amorphous Si0.88Sr0.12O1.88
functional: ML-HSE06
remark: a learned potential made the glass
estimated gap with tail states: 5.5 eV

stack of two Sc2Te3 monolayers
functional: ML-r2SCAN+rVV10
remark: this method failed a lab check
work of separation: 0.29 J/m²